Estimated by a model fitted to DFT

compound & symmetry & system & functional & result \\
\hline
monoclinic gallium oxide & - & Zn_{Ga}-As_{O} associate & estimated HSE06 & E_b (positive means attraction) for neutral defects 2.1 eV \\
diamond-cubic Ge & Fd-3m & Zn on Ge's site next to interstitial Li & estimated HSE06 & E_b (positive means attraction) for Fermi energy at the conduction band edge 0.71 eV \\
alpha-quartz silica & P3₂21 & Fe_{Si}-Br_{O} associate & ML-estimated HSE06 & E_b (positive means attraction) for neutral defects 5.58 eV \\
Si2N2O & Cmc21 & Y on Si's site next to interstitial Cu & surrogate HSE06 & E_b (positive means attraction) for Fermi energy at the valence band edge 0.42 eV \\
β-silicon nitride & - & Liᵢ-Ta_{Si} associate & ML-predicted HSE06 & E_b (positive means attraction) for Fermi energy at the conduction band edge 1.02 eV \\
diamond cubic silicon & Fd3̄m & S_{Si}-Cd_{Si} associate & ML-HSE06 & E_b (positive means attraction) for (Cd_{Si}-S_{Si})⁺ from Cd_{Si}⁻ + S_{Si}²⁺ 2.12 eV \\
sapphire (alumina) & - & complex formed by interstitial vanadium and interstitial Cu & estimated HSE06 & E_b (positive means attraction) for (Cuᵢ-vanadiumᵢ)⁻ from Cuᵢ⁻ + vanadiumᵢ⁰ 1.5 eV \\
monoclinic ordered Hf₀.₅Zr₀.₅O₂ & Pc & W_{Zr}-Be_{Hf} associate, alloy with ordered site occupancy & surrogate HSE06 & E_b (positive means attraction) for (Be_{Hf}-W_{Zr})⁵⁻ from Be_{Hf}²⁻ + W_{Zr}³⁻ -0.49 eV \\
cubic yttrium oxide & Ia3̄ & Nᵢ-N_{O} associate & estimated HSE06 & E_b (positive means attraction) for Fermi energy at mid-gap 1.35 eV \\
zinc-blende gallium arsenide & F4̄3m & Coᵢ-Y_{Ga} associate & estimated HSE06 & E_b (positive means attraction) for neutral defects 0.15 eV \\
4H-silicon carbide & - & Crᵢ-As_{Si} associate & ML-HSE06 & E_b (positive means attraction) for (As_{Si}-Crᵢ)³⁺ from As_{Si}⁺ + Crᵢ²⁺ -1.05 eV \\
wurtzite zinc oxide & P6₃mc & Feᵢ-S_{O} associate & ML-HSE06 & E_b (positive means attraction) for Fermi energy at mid-gap 0.15 eV \\
cubic C (carbon) & Fd3̄m & Ga_{C}-Al_{C} associate & surrogate HSE06 & E_b (positive means attraction) for (Al_{C}-Ga_{C})⁺ from Al_{C}⁺ + Ga_{C}⁰ 3.54 eV \\
bixbyite indium oxide & - & Hᵢ-S_{O} associate & surrogate HSE06 & E_b (positive means attraction) for (S_{O}-Hᵢ)⁵⁺ from S_{O}⁴⁺ + Hᵢ⁺ -1 eV \\
monoclinic HfO2 & P21/c & Si on Hf's site next to interstitial Cr & surrogate HSE06 & E_b (positive means attraction) for Fermi level at the host's own trapped hole's level 1.19 eV \\
alpha-quartz germanium dioxide & - & V_{Ge}-W_{Ge} associate & ML-HSE06 & E_b (positive means attraction) for Fermi level at the host's own trapped hole's level 1.42 eV \\
rutile (titanium dioxide) & - & Se_{O}-Ga_{Ti} associate & ML-predicted HSE06 & E_b (positive means attraction) for neutral defects 1 eV \\
zinc-blende indium phosphide & F4̄3m & Ta_{In}-Ga_{P} associate & estimated HSE06 & E_b (positive means attraction) for (Ga_{P}-Ta_{In})⁺ from Ga_{P}⁻ + Ta_{In}²⁺ 1.17 eV \\
alpha-gallium nitride & - & Hf_{Ga}-Cd_{Ga} associate & surrogate HSE06 & E_b (positive means attraction) for (Cd_{Ga}-Hf_{Ga})⁰ from Cd_{Ga}⁻ + Hf_{Ga}⁺ 0.56 eV \\
zinc-blende gallium antimonide & F4̄3m & Hᵢ-As_{Ga} associate & ML-estimated HSE06 & E_b (positive means attraction) for Fermi energy at the conduction band edge 0.56 eV \\
hafnon (hafnium silicate) & - & P_{Si}-Be_{Hf} associate & estimated HSE06 & E_b (positive means attraction) for (Be_{Hf}-P_{Si})⁰ from Be_{Hf}⁻ + P_{Si}⁺ 0.78 eV \\
wurtzite aluminum nitride & P6₃mc & Ni_{Al}-Mg_{Al} associate & surrogate HSE06 & E_b (positive means attraction) for Fermi energy at the valence band edge 0.25 eV \\
cuprite (cuprous oxide) & - & Si_{O}-Lu_{Cu} associate & ML-HSE06 & E_b (positive means attraction) for Fermi energy at the valence band edge 0.32 eV \\
monoclinic InGaZnO₄ (IGZO) & P2/m & Crᵢ-Sc_{Zn} associate, alloy with ordered site occupancy & surrogate HSE06 & E_b (positive means attraction) for (Sc_{Zn}-Crᵢ)²⁺ from Sc_{Zn}⁺ + Crᵢ⁺ -0.26 eV \\